1. BaZnSnS4 in Fdd2, no. 43, substitutional O on the S site (OS): ML-r2SCAN+rVV10 with HSE06 band edges (remark: further charges may be stable) (0/-) defect level above the top of the valence band 3.25 eV
2. ordered Ba0.5Sr0.5ZnOSe in P3m1, no. 156, substitutional Rb on the Ba site (RbBa): ML-r2SCAN with HSE06 band edges (remark: further charges may be stable) (0/-) defect level above the top of the valence band 0.48 eV
3. Sr5Ga6O14 in P21/c, no. 14, substitutional Dy on the Sr site (DySr): ML-HSE06 (remark: further charges may be stable; 4f levels left out) (0/-) defect level above the top of the valence band 4.69 eV
4. C18H32CdN6O8 in C2, Br on O's site: ML-r2SCAN+rVV10 with HSE06 band edges (remark: further charges may be stable) (0/-) defect level above the top of the valence band 4.55 eV
5. ZnAl2GeN4 in I-42m, no. 121, substitutional Sm on the Zn site (SmZn): ML-HSE06 (remark: further charges may be stable; 4f levels left out) (0/-) defect level above the top of the valence band 4.28 eV
6. Bi25GaO39 in P1, no. 1, substitutional Sn on the Bi site (SnBi): ML-r2SCAN with HSE06 band edges (remark: further charges may be stable) (0/-) defect level above the top of the valence band 1.86 eV
7. Mg3Al8Si3P14 in P21/m, no. 11, substitutional Co on the Al site (CoAl): ML-DD-RSH-CAM (remark: further charges may be stable) (0/-) defect level above the top of the valence band 0.56 eV
8. Ba4SiP4 in P42/nmc, Si on P's site: ML-HSE06 (remark: further charges may be stable) (0/-) defect level above the top of the valence band 0.83 eV
9. RuPS in P21/c, no. 14, substitutional Cl on the S site (ClS): ML-HSE06 (remark: further charges may be stable) (0/-) defect level above the top of the valence band 0.96 eV
10. ZnBe2Se3 in Cc, no. 9, substitutional Na on the Be site (NaBe): ML-r2SCAN with HSE06 band edges (remark: further charges may be stable) (0/-) defect level above the top of the valence band 0.36 eV
11. In2O3 in Ia-3, no. 206, substitutional Be on the In site (BeIn): ML-r2SCAN (remark: further charges may be stable) (0/-) defect level above the top of the valence band 1.19 eV
12. NdMoO4Br in P-1, no. 2, substitutional N on the O site (NO): ML-DD-RSH-CAM (remark: further charges may be stable; 4f levels left out) (0/-) defect level above the top of the valence band 1.31 eV
13. HgBe4Te4S in Imm2, no. 44, S vacancy (VS): ML-r2SCAN+rVV10 with HSE06 band edges (remark: further charges may be stable) (0/-) defect level above the top of the valence band 1.67 eV
14. GaPTeSe3 in P1, no. 1, substitutional N on the Te site (NTe): ML-HSE06 (remark: further charges may be stable) (0/-) defect level above the top of the valence band 0.23 eV
15. YPO4 in P-1, no. 2, substitutional Zr on the Y site (ZrY): ML-HSE06 (remark: further charges may be stable) (0/-) defect level above the top of the valence band 6.89 eV
16. SrCaO2 in I41/amd, Li on Sr's site: ML-DD-RSH-CAM (remark: further charges may be stable) (0/-) defect level above the top of the valence band 1.93 eV
17. CdSiAsP in Cc, no. 9, substitutional Nb on the Si site (NbSi): ML-r2SCAN with HSE06 band edges (remark: further charges may be stable) (0/-) defect level above the top of the valence band 1.38 eV
18. Ge2Bi2Te5 in P-3m1, no. 164, Bi vacancy (VBi): ML-HSE06 (remark: further charges may be stable) (0/-) defect level above the top of the valence band 0.01 eV
19. CaIn2P2 in P63/mmc, C on P's site: ML-HSE06 (remark: further charges may be stable) (0/-) defect level above the top of the valence band 0.00 eV
20. ordered Cd0.5Zn0.5SiP2 in I-4, no. 82, substitutional Fe on the Zn site (FeZn): ML-HSE06 (remark: further charges may be stable) (0/-) defect level above the top of the valence band 1.64 eV
21. BeSi2CN2 in I-4m2, no. 119, substitutional Ba on the Si site (BaSi): ML-r2SCAN with HSE06 band edges (remark: further charges may be stable) (0/-) defect level above the top of the valence band 1.66 eV
22. orthorhombic Zr2WO4(PO4)2, substitutional Co on the Zr site (CoZr): ML-HSE06 (remark: further charges may be stable) (0/-) defect level above the top of the valence band 0.90 eV
23. Pr2(LiFO3)3·Li2O in P21/c, no. 14, substitutional Ca on the Pr site (CaPr): ML-DD-RSH-CAM (remark: further charges may be stable; 4f levels left out) (0/-) defect level above the top of the valence band 2.41 eV
24. Sr24Ca3Ga3P22 in P1, Li on Ca's site: ML-HSE06 (remark: further charges may be stable) (0/-) defect level above the top of the valence band 0.27 eV
25. SrSc2Te4 in Pnma, no. 62, Sr-on-Sc antisite (SrSc): ML-DD-RSH-CAM (remark: further charges may be stable) (0/-) defect level above the top of the valence band 0.00 eV
26. kesterite-type Cu2ZnGeTe4, substitutional Li on the Zn site (LiZn): ML-HSE06 (remark: further charges may be stable) (0/-) defect level above the top of the valence band 0.03 eV
27. C8H5F3N2O in P-1, no. 2, H vacancy (VH): ML-r2SCAN+rVV10 with HSE06 band edges (remark: further charges may be stable) (0/-) defect level above the top of the valence band 3.08 eV
28. Ge in Fd-3m, no. 227, substitutional N (NGe): ML-HSE06 (remark: further charges may be stable) (0/-) defect level above the top of the valence band 0.46 eV
29. HfNiSn in F-43m, no. 216, substitutional vanadium on the Sn site: ML-r2SCAN with HSE06 band edges (remark: further charges may be stable) (0/-) defect level above the top of the valence band 0.29 eV
30. AgZn2AlS4 in I-42m, N on S's site: ML-HSE06 (remark: further charges may be stable) (0/-) defect level above the top of the valence band 0.65 eV
31. P2O5 in Pnma, F on O's site: ML-HSE06 (remark: further charges may be stable) (0/-) defect level above the top of the valence band 4.51 eV
32. Ca2LaAgSe4 in P2/m, no. 10, La vacancy (VLa): ML-r2SCAN+rVV10 with HSE06 band edges (remark: further charges may be stable) (0/-) defect level above the top of the valence band 0.14 eV